Machine-learned estimates follow: all values approximate what the named method would give, and none is a calculation or measurement. Some random noise has been added.

Estimated best-site segregation energy for one Se atom in place of a host Si atom at the interface between amorphous TiO2 and Si(001) (remark: an idealized interface; a learned potential made the glass) (ML-estimated r2SCAN): about -0.98 eV.
Next is the Cr interstitial located at the Ge(111)/La5Si3 boundary (remark: an idealized interface), where ML-estimated r2SCAN puts the segregation energy (minimum dopant energy over interface sites minus its energy within the semiconductor) at about -2.8 eV.
With exchange and correlation described by ML-estimated r2SCAN, the dopant segregation energy for Bi on a host lattice site located at the Si(111)/Fe3Si boundary (remark: an idealized interface) is -0.6 eV.
Checked the ML-estimated r2SCAN best-site segregation energy for an interface between CuAl (relaxed from COD 9017528) and Si(001) containing substitutional Bi (remark: an idealized interface) and got -1.2 eV.
As for an extra H atom between lattice sites at the plane of contact between MoAl5 and Si(111) (remark: an idealized interface), the best-site segregation energy (interface minus semiconductor interior) with ML-estimated r2SCAN comes out at -0.9 eV.
For a system consisting of an extra Zr atom between lattice sites at the plane of contact between Ni2Ge and Ge(110) (remark: an idealized interface), the ML-estimated r2SCAN bulk-to-interface segregation energy is -2.68 eV.
For a system consisting of a substitutional N atom at the SiGe(001) face beneath a layer of NiSi2 (remark: an idealized interface), the ML-estimated r2SCAN dopant segregation energy (best interface site relative to the semiconductor interior, negative if the interface is preferred) is -1.9 eV.
ML-estimated r2SCAN puts the segregation energy (final minus initial energy as the dopant leaves the semiconductor interior for the best interface site) for the C_i defect at an interface site in the Y5Ge3/Si(001) stack (remark: an idealized interface) at about -2.9 eV.
System: the Pd/SiGe(110) heterointerface hosting an interstitial Pd atom (remark: an idealized interface); functional: ML-estimated r2SCAN; best-site segregation energy: about -2.2 eV.
Next is Ga substituting for Ge at the interface of Ge(001) with an overlayer of amorphous Al0.8Y0.2O1.5 (remark: an idealized interface; a learned potential made the glass), where ML-estimated r2SCAN puts the interfacial dopant segregation energy at -0.23 eV.
The ML-estimated r2SCAN result for the interfacial dopant segregation energy of Pt at an interstitial site at the junction of MoAl5 and Si(111) (remark: an idealized interface) is about -2.3 eV.
Note that the ML-estimated r2SCAN interfacial segregation energy for an extra W atom between lattice sites at the boundary between Si(110) and a film of Zr5Ge3 (Mn5Si3 type) (remark: an idealized interface) is -2.2 eV.
